Task: estimate the ML-r²SCAN result for indium sulfide (In7S10) (R32).
Answer: largest clamped film e31f 0.266 C/m²

Task: estimate the ML-r2SCAN+rVV10 with HSE06 band edges result for ScPO4(110) [I4_1/amd] with a Ti2AlN(0001) [P6_3/mmc] overlayer (remark: this method failed a lab check).
Answer: hole barrier 5.24 eV

Q: What does ML-r²SCAN give for iron copper phosphide (Fe2CuP) (P2_1/c)?
A: The transverse sound speed is 3.07 km/s.

Task: estimate the ML-r²SCAN result for rubidium gadolinium fluoride (Rb3GdF6) (P2_1/c).
Answer: highest phonon frequency 432 cm-1

Task: estimate the ML-r²SCAN result for yttrium hafnium oxide (Y15HfO24) (C2).
Answer: elastic constant (C66) 69.9 GPa

Q: What does ML-r2SCAN+rVV10 give for Ba4AlAu2Zn (P-6m2)?
A: The resistivity times mean free path along best axis is 26.3 ×10⁻¹⁶ Ω m².

Task: estimate the ML-r²SCAN result for intermetallic K6TlHgPt10 (Cm).
Answer: permittivity at 633 nm (ε1) 0.2

Task: estimate the ML-r²SCAN result for the (100) facet of tin titanium oxide (SnTiO4) (I4_1md).
Answer: tensile surface stress averaged over directions 0.84 N/m

Task: estimate the ML-r2SCAN and r2SCAN+rVV10 result for BaSrPr2Sc2S8 (P-1).
Answer: ionic permittivity 12.2

Task: estimate the ML-r²SCAN result for Ga8CN3 (R-3m).
Answer: resistivity times mean free path along worst axis 60 ×10⁻¹⁶ Ω m²

Task: estimate the ML-r²SCAN result for Sr3Ge2B6O16 (P-1).
Answer: distance to the next conduction band 0.90 eV

Task: estimate the ML-r²SCAN result for SrHf6ZnCu9Ag14 (P4/mmm).
Answer: interband ε2 (5 eV) 6.72

Task: estimate the ML-r²SCAN result for lutetium nickel phosphide (Lu2NiP6) (P3).
Answer: interband ε2 (1.5 eV) 15.0

Task: estimate the ML-r²SCAN result for LiNdP4N8 (Pnma).
Answer: isochoric specific heat at 298 K 0.520 J/(g K)

Q: What does ML-r2SCAN+rVV10 with HSE06 band edges give for the point defect In_S in indium sulfide (In2S3) (Pnma) (at the chemical potential limit most favorable to the defect) (remark: further charges may be stable)?
A: The formation energy with Fermi level at valence band top (charge +1) is 0.05 eV.

Task: estimate the ML-r²SCAN result for TbSc3Ga3SiMo2 (P-6m2).
Answer: permittivity at 633 nm (ε1) 3.8

Task: estimate the ML-r²SCAN result for Ca10HfZn2O14 (C2).
Answer: electron mass (along c) 0.45 m_e

Task: estimate the ML-r²SCAN result for intermetallic V5ZnNi7Ir6 (R3m).
Answer: daylight through a 10 nm film 8.8 %

Task: estimate the ML-r²SCAN result for intermetallic La2Ag6Au (R-3m).
Answer: interband ε2 (1 eV) 38.3

Task: estimate the ML-r2SCAN shifted to the HSE06 gap result for Ag2SiSeS2 (Cmc2_1).
Answer: onset of direct absorption at 1 per μm 2.47 eV

Q: What does ML-r²SCAN give for EuPd2Si2 (I4/mmm)?
A: The absorption of a small sphere in water (400 to 700 nm) is 31.4 μm²/μm³.

Task: estimate the ML-r²SCAN result for cesium hafnium rhenium nitride (CsHfReN4) (P-3).
Answer: hole polaron binding 176 meV

Task: estimate the ML-r2SCAN+U result for Ge5FeO4(BO3)2 (Pmc2_1).
Answer: hole mass (along c) 17.9 m_e

Q: What does ML-r2SCAN+rVV10 with HSE06 band edges give for a Ba4As2O(110) [I4/mmm]/PbSe(111) [Fm-3m] stack?
A: The conduction offset (film less substrate) is 1.05 eV.

Q: What does ML-r2SCAN+SOC give for SrCaTaTlO6 (I4/m)?
A: The valence spin splitting coefficient α is 0.0000 eV Å.

Q: What does ML-r²SCAN give for La2Pd6Cu (C2/m)?
A: The width of hyperbolic range is 0.000 eV.

Q: What does ML-r²SCAN give for LaZr3ScPd2Au3 (Cmcm)?
A: The elastic constant (C66) is 41.5 GPa.

Q: What does ML-r2SCAN+U give for CsTiAs2O7 (P1)?
A: The hole density of states mass is 12.6 m_e.

Q: What does ML-r2SCAN+rVV10 give for RuAl(110) bonded to TiSi-terminated Ti5Si3(0001)?
A: The spacing is 1.91 Å.

Q: What does ML-r²SCAN give for Ba3Sb6Pt2Rh16 (P6/mmm)?
A: The least unscreened plasma energy over polarisations is 1.91 eV.

Task: estimate the ML-r²SCAN result for sodium samarium fluoride (NaSm3F10) (Fm-3m).
Answer: ionic permittivity 6.5

Q: What does ML-r²SCAN give for BaBPd2Ga2 (P-3m1)?
A: The highest plasma frequency is 5.50 eV.